Predictions of a model fitted to DFT for possibly hypothetical materials (not first-principles results).

With ML-r2SCAN meta-GGA, we obtain for Li2Cr2SnSe6 (C2/m) an effective mass (holes) of 0.94 m₀. With ML-r2SCAN meta-GGA, we obtain for ScAlTiO5 (Pnma) an effective mass (holes) of 2.37 m₀.